cubic AuBaSc₂ (111) surface (space group No. 225)
functional: ML-r²SCAN
surface energy per unit area: 0.52 J/m²

orthorhombic Mo₂TaZr (space group No. 44), neutral vacant zirconium site (Va_Zr), zirconium chemical potential at its upper limit
functional: ML-r²SCAN
formation energy E_f: 3.67 eV

interface of In₀.₈₁₂₅Al₀.₁₈₇₅As₀.₅P₀.₅ with InP₀.₆₂₅As₀.₃₇₅, (001) orientation, at the in-plane lattice constant of InP
functional: ML-HSE06 + SOC
remark: this method failed a lab check
valence band lineup (In₀.₈₁₂₅Al₀.₁₈₇₅As₀.₅P₀.₅ measured from InAs₀.₃₇₅P₀.₆₂₅): -0.09 eV

rhombohedral ZnMgTeSe (space group No. 160), antimony on the selenium site (Sb_Se)
functional: ML-r2SCAN+rVV10 with HSE06 band edges
remark: further charges may be stable
(0/−) thermodynamic transition level above the valence band edge: 0.68 eV

ScC3Bi4 (space group R3m), (01-18) surface
functional: an ML model of the study of adsorption in HSE06 (starting from r2SCAN's structures)
F adsorption energy (HSE06): -1.38 eV

YIr4Rh4 (space group P42/n)
functional: ML-r²SCAN
plasma energy ħω_p: 3.78 eV

tetragonal Zn₂ULaSb₂O₂ (space group No. 99)
functional: ML-G0W0 with spin-orbit coupling
estimated bandgap energy: 0.34 eV

trigonal SnBa₃Se₂S₂ (space group No. 144)
functional: ML-G0W0 with spin-orbit coupling
estimated bandgap energy: 2.50 eV

trigonal Sc₃SiB₅ (011̄2) surface (space group No. 164)
functional: ML-r²SCAN
surface energy per unit area: 2.04 J/m²

orthorhombic SnRhGa₃ (110) surface (space group No. 63)
functional: ML-r²SCAN
surface energy per unit area: 0.79 J/m²

interface of BaGe₀.₅Ti₀.₅O₃ with Sr₀.₅Ba₀.₅TiO₃, (001) orientation, at the in-plane lattice constant of SrTiO₃
functional: an ML model of a dielectric-dependent hybrid + SOC
remark: this method failed a lab check
conduction band lineup (Ba₀.₅Sr₀.₅TiO₃ measured from BaTi₀.₅Ge₀.₅O₃): -0.97 eV

triclinic BaTl₃O₆ (11̄0) surface (space group No. 2), from the bulk band edges
functional: ML-r²SCAN
IP: 5.60 eV

tetragonal WCaO₄ (space group No. 88), mercury on the calcium site (Hg_Ca), at the chemical potential limit most favorable to the defect
functional: ML-r2SCAN with HSE06 band edges
remark: further charges may be stable
defect formation enthalpy with the Fermi energy at midgap: 0.71 eV

Th7Ti3O20 (space group P-1), (001) surface
functional: an ML model of the study of adsorption in HSE06 (starting from r2SCAN's structures)
F adsorption energy (HSE06): 1.56 eV

hexagonal Ga₄Ba₂Sb₂O₁₃ (space group No. 193)
functional: ML-r2SCAN, averaged at 300 K, over all directions
direction-averaged hole mass: 4.9 m₀

monoclinic Ni₁₁V₁₁O₃₆ (space group No. 12)
functional: ML-r2SCAN+U
hole effective mass mp*: 12.6 m₀

Pm-3m NiAl(110) on Pm-3m Ca3SnO(110)
functional: ML-r2SCAN+rVV10 with HSE06 band edges
remark: this method failed a lab check
n-SBH: 0.65 eV

Ga₂O₃–4H-SiC interface
functional: ML-r2SCAN with hybrid band edges
remark: a learned potential made the glass; this method failed a lab check
conduction band offset (Ga₂O₃ relative to 4H-SiC): -1.06 eV

TiN(001) on YVO4(110) (zircon structure)
functional: ML-r2SCAN+rVV10
remark: this method failed a lab check
reversible work per unit area to separate the interface into two free surfaces: 1.03 J/m²

a-Mg₂₃.₁Al₁₅.₃Ge₅.₂O₅₆.₄
functional: ML-r2SCAN+rVV10
remark: a learned potential made the glass
formation energy: -2.86 eV atom⁻¹

Ca2As2Se6 (space group P21/c), (010) surface
functional: ML-r²SCAN
surface energy per unit area: 0.27 J/m²

I-43m Pd16S7(110) on F-43m ZnS(110)
functional: ML-r2SCAN+rVV10
remark: this method failed a lab check
work per unit area to separate the interface into two free surfaces: 1.22 J/m²

Co6Re4Pt5 (space group P-1)
functional: ML-r²SCAN
plasma energy ħω_p: 2.56 eV

interface of MgTe₀.₆₈₇₅S₀.₃₁₂₅ with Mg₀.₆₈₇₅Zn₀.₃₁₂₅Te, (001) orientation, at the in-plane lattice constant of Zn₀.₃₁₂₅Mg₀.₆₈₇₅Te
functional: ML-HSE06 + SOC
remark: this method failed a lab check
valence band lineup (MgS₀.₃₁₂₅Te₀.₆₈₇₅ measured from Zn₀.₃₁₂₅Mg₀.₆₈₇₅Te): -0.27 eV